Predictions of a model fitted to DFT for known or invented materials (not calculations):

ML-r²SCAN+rVV10 with HSE06 band edges run on Cu (100)/WSi2N4 monolayer (remark: this method failed a lab check) finished: Schottky barrier Φn = 0.69 eV
ML-r²SCAN+rVV10 with HSE06 band edges run on cubic BaTe (100) on a rhombohedral BaTiF6 (10-10) substrate finished: valence band lineup (BaTe measured from BaTiF6) = 5.87 eV